None of the values below was calculated or measured; each is a machine-learned estimate of what the named method would yield. Some random noise has been added.

We report the ML-predicted r2SCAN relaxed work of separation (impurity left on the energetically preferred surface) for Pd (111) on TiN (110) with 1.2e15 atoms/cm² of B between them (remark: not checked against measurements) as 3.6 J/m2.
For the pair binding energy for neutral defects (positive if bound) for Sc incorporated on the Ga sublattice next to Cl incorporated on the P sublattice (ScGa–ClP) in zincblende GaP (F-43m), the ML-predicted HSE06 value is 0.9 eV.
Going by ML-predicted r2SCAN, the interfacial work of separation (both surfaces relaxed, impurity retained by the one that binds it more strongly) for the Co (0001)/corundum-structured In$_{2}$O$_{3}$ (01-12) interface with 2.4e14 atoms/cm² of B (remark: not checked against measurements) should be 2.1 J/m2.
Result for the Au (111)/Mo-terminated MoB$_{2}$ (0001) interface after the addition of S at a dose of 1.3e15 cm^-2 (remark: not checked against measurements), ML-predicted r2SCAN level, relaxed work of adhesion: 0.0 J/m2.
The ML-predicted HSE06 total cluster binding energy for a vacancy with one Sn and three Sb on neighbouring lattice sites in α-Ge (remark: all defects neutral) is about 5.21 eV.
Question: For C on Cu's site next to Re on Cu's site in Cu2O (Pn-3m), what is the binding energy of the complex (neutral defects, positive if bound) in ML-predicted HSE06? Answer: 1.92 eV.
For the Sn (100)/HfSi (210) interface after the addition of 1.2e15 C atoms per square centimetre (remark: this method has passed no lab check, and failed one on pairs that react), the work of separation (relaxed, with the impurity staying on whichever surface gives the lower energy) at the ML-predicted r2SCAN+rVV10 level of theory is about 0.83 J/m2.
The ML-predicted r2SCAN prediction for the segregation energy (energy change on moving the dopant from inside the semiconductor to its most stable interface site) of the Zn_i defect at the interface between ScGe and Si (100) (remark: an idealized interface) is -2.1 eV.
Here the pair binding energy (neutral defects, positive if bound) for Ag on Ge's site next to Sb on O's site in rutile GeO2 (P42/mnm) is given by ML-predicted HSE06 as 3.9 eV.
Here the binding energy (positive if they attract) (between neutral defects) for a Ni–Na defect pair (Ni_i–Na_Si) in zinc-blende SiGe (an ordered alloy) is given by ML-predicted HSE06 as 2.2 eV.
In ML-predicted r2SCAN, the interface segregation energy (lowest-energy interface site minus semiconductor bulk site) associated with the a-Dy$_{0.6}$Hf$_{0.4}$O$_{1.7}$/SiGe$_{3}$ (001) interface with one Ga atom in place of a host Si atom (remark: an idealized interface; a learned potential made the glass) is -0.30 eV.
Q: What is the ML-predicted HSE06 neutral-interstitial binding energy for an interstitial Zn atom attached to the vacancy-dopant cluster In4V in diamond cubic Si? A: 1.7 eV.
With the ML-predicted r2SCAN functional, the segregation energy per atom (most stable interface position minus a position inside the semiconductor) for substitutional Be on the Ge site at the interface of Ge (100) with an overlayer of a-TiZrO$_{4}$ (remark: an idealized interface; a learned potential made the glass) works out to about -2.2 eV.
With exchange and correlation described by ML-predicted r2SCAN, the relaxed separation work (lower of the values for leaving the impurity on the film or on the substrate) for the Cr (110)/Pd$_{2}$Si (11-21) interface with C at a dose of 1.2e15 cm^-2 (remark: not checked against measurements) is 1.5 J/m2.
Note that the ML-predicted HSE06 binding energy (positive if they attract) (between neutral defects) for a pair made of interstitial Ag and interstitial Pd in B3 AlAs is 0.8 eV.
The ML-predicted HSE06 number for the binding energy of an adsorbed Na atom adjacent to an adsorbed W atom in ML WS$_{2}$ (remark: all defects neutral) is -0.16 eV.
With the ML-predicted HSE06 functional, the binding energy (neutral defects, energy cost of separating the pair) for a defect pair of the Ni interstitial and the Cu interstitial in zinc-blende SiGe (F-43m, an ordered alloy) works out to 0.6 eV.
